Rough figures, taken from calculations and perturbed at random

At the approximate HSE06 level, a pair made of a La atom occupying a Hf lattice site and a F atom occupying an O lattice site in m-hafnium oxide shows a binding energy of the complex for $\mathrm{F_{O}}^{•}$ + $\mathrm{La_{Hf}}$′ ⇌ ($\mathrm{F_{O}}$–$\mathrm{La_{Hf}}$)$^{×}$ (positive if bound) of 0.81 eV.

At the approximate HSE06 level, a pair made of an interstitial Li atom and a Sn atom occupying a Si lattice site in α-quartz silica in P3$_{2}$21, trigonal shows a binding energy of the complex for $\mathrm{Sn_{Si}}^{×}$ + $\mathrm{Li_{i}}^{•}$ ⇌ ($\mathrm{Sn_{Si}}$–$\mathrm{Li_{i}}$)$^{•}$ (positive if bound) of 0.41 eV.

At the approximate HSE06 level, N on O's site next to Sc on Hf's site in HfZrO4 in Pc (an ordered alloy) shows a binding energy of the complex for neutral pair from neutral constituents (positive if bound) of 1.49 eV.

At the approximate HSE06 level, a pair made of a Mg atom occupying an Al lattice site and a Hf atom occupying an Al lattice site in theta-alumina shows a binding energy of the complex for neutral pair from neutral constituents (positive if bound) of 5.95 eV.

At the approximate HSE06 level, a pair made of a Si atom occupying a Ga lattice site and a Si atom occupying a Ga lattice site in hexagonal gallium nitride shows a binding energy of the complex for $\mathrm{Si_{Ga}}^{•}$ + $\mathrm{Si_{Ga}}^{•}$ ⇌ ($\mathrm{Si_{Ga}}$–$\mathrm{Si_{Ga}}$)$^{••}$ (positive if bound) of -0.64 eV.

According to approximate HSE06, a pair made of a Sc atom occupying a Si lattice site and a B atom occupying a C lattice site in 4H-silicon carbide in P6$_{3}$mc, hexagonal (remark: B_C–Sc_Si can rearrange into a lower defect) has a binding energy of the complex for $\mathrm{B_{C}}$′ + $\mathrm{Sc_{Si}}$′ ⇌ ($\mathrm{B_{C}}$–$\mathrm{Sc_{Si}}$)′′ (positive if bound) of -1.16 eV.

According to approximate HSE06, Zn on Al's site next to Zr on Al's site in wurtzite AlN in P63mc has a binding energy of the complex for $\mathrm{Zn_{Al}}^{×}$ + $\mathrm{Zr_{Al}}^{•}$ ⇌ ($\mathrm{Zn_{Al}}$–$\mathrm{Zr_{Al}}$)$^{•}$ (positive if bound) of 0.23 eV.

According to approximate HSE06, a pair made of an interstitial Cr atom and substitutional Ga in diamond cubic silicon in Fd-3m, cubic has a binding energy of the complex for $\mathrm{Ga_{Si}}$′ + $\mathrm{Cr_{i}}^{•}$ ⇌ ($\mathrm{Ga_{Si}}$–$\mathrm{Cr_{i}}$)$^{×}$ (positive if bound) of 0.59 eV.